Surrogate-model predictions

At the ML-predicted HSE06 level, the Ca_Si-Se_O pair in quartz (SiO2) (space group P3221) shows a binding energy of the +1 complex of 4.86 eV.
According to ML-estimated HSE06, a K atom occupying a Ga site next to S at a N site in hexagonal GaN has a fixed-charge binding energy for K_Ga(-1) + S_N(+1) → K_Ga–S_N(0) of 0.84 eV.
According to estimated r2SCAN, interstitial Ta in the +3 charge state in zinc-blende GaAs has a migration barrier of 1.76 eV.
According to estimated HSE06, Zn in place of one Ge atom beside Bi at a Ge site in SiGe, ordered as zinc blende (the real alloy is random) has a binding energy (positive if they attract) (Fermi level at mid-gap) of 0.6 eV.
At the estimated HSE06 level, a complex of a sodium atom occupying a boron site and interstitial carbon in bulk hexagonal BN shows an energy released by the reaction Na_B(-2) + C_i(0) → Na_B–C_i(-2) of 1.39 eV.
At the estimated HSE06 level, a nearest-neighbor pair of I at a Si site and Al at a Si site in 4H-SiC shows a charge-neutral pair binding energy of 2.85 eV.
At the ML-HSE06 level, the 1NN complex of the Fe_i defect with substitutional Y on the Ti site in anatase TiO2 shows a binding energy of the 0 complex of 0.14 eV.
According to estimated r2SCAN, vacancy-mediated bromine diffusion in Si (space group Fd-3m) (diamond-cubic, on Si's site, paired with a vacancy of Si, charge +1) has a long-range migration barrier of 2 eV.
According to surrogate r2SCAN, the interstitial Co atom with charge +1 in zinc-blende GaSb has a rate-limiting migration barrier of 0.43 eV.
According to ML-HSE06, the Sr_Sn-Co_i pair in rutile SnO2 has a fixed-charge binding energy for Sr_Sn(-1) + Co_i(+2) → Sr_Sn–Co_i(+1) of 2.48 eV.
At the ML-HSE06 level, Y on the Ga sublattice as a nearest neighbour of substitutional Te on the O site in β-Ga2O3 (remark: shallow levels aren't counted) shows a +2/0 level relative to the VBM of 1.74 eV.
At the ML-predicted HSE06 level, P atom at an interstitial site in charge state +1 in WS2 (space group P63/mmc) (bulk 2H) shows a diffusion barrier of 1.01 eV.